# ML estimates for possibly hypothetical materials

Calculations on Tb2SnS5 (Pbam) with ML-r2SCAN yield a r2SCAN-BTE orientationally averaged lattice thermal conductivity at room temperature in the isotopically pure limit of 3.8 W/(m·K). With ML-r2SCAN+rVV10, we obtain for Tl<sub>2</sub>CdSnS<sub>4</sub> (I-42m) (remark: without LO-TO splitting) an ω<sub>max</sub>(Γ) of 350 cm-1. Calculations on a Rh<sub>Hg</sub> center in Mg<sub>2</sub>HgSe<sub>3</sub> (Cc) with ML-r2SCAN+rVV10 with HSE06 band edges (remark: further charges may be stable) yield a (+1/0) donor level above the valence band of 0.79 eV. With ML-r2SCAN, we obtain for BaCa<sub>2</sub>Y<sub>6</sub>O<sub>12</sub> (P-6) a formation energy per atom of -3.60 eV/atom. Calculations on YAlO<sub>3</sub>(001) with a Ru(0001) overlayer with ML-r2SCAN+rVV10 (remark: this method failed a lab check) yield an interfacial work of separation of 1.72 J/m^2. With ML-r2SCAN+U, we obtain for Ra<sub>2</sub>NbVO<sub>6</sub> (I4/mmm) (remark: without LO-TO splitting) an ω<sub>max</sub>(Γ) of 730 cm-1. Calculations on LaInO<sub>3</sub>(010) with a Ru(0001) overlayer with ML-r2SCAN+rVV10 with HSE06 band edges yield an n-type SBH of 1.85 eV. Calculations on Tm on Hg's site in Cu2HgGeSeS3 (Cm) with ML-HSE06 (remark: further charges may be stable; 4f levels left out) yield a (+1/0) donor level above the valence band of 0.92 eV. Calculations on the junction between β-Al<sub>0.5</sub>In<sub>0.25</sub>Ga<sub>1.25</sub>O<sub>3</sub> and β-AlGaO<sub>3</sub> on a (001) β-Al<sub>0.25</sub>Ga<sub>1.75</sub>O<sub>3</sub> substrate with an ML model of a dielectric-dependent hybrid + SOC (remark: this method failed a lab check) yield a conduction band lineup (β-AlGaO<sub>3</sub> measured from β-Al<sub>0.5</sub>In<sub>0.25</sub>Ga<sub>1.25</sub>O<sub>3</sub>) of 0.74 eV. Calculations on amorphous Al49P41Ge10 oxide with ML-r2SCAN with HSE06's shift (remark: a learned potential made the glass; this method failed a lab check) yield a predicted optical band gap (Tauc) of 5.91 eV. Calculations on Ti<sub>2</sub>TcSi<sub>6</sub> (Imma) with ML-r2SCAN yield a predicted energy gap of 0.00 eV. With ML-r2SCAN, we obtain for the (1 0 0) face of lithium titanyl phosphate (LiTiO(PO<sub>4</sub>)) (Pnma) (from the bulk band edges) a valence band maximum below the vacuum level of 8.11 eV.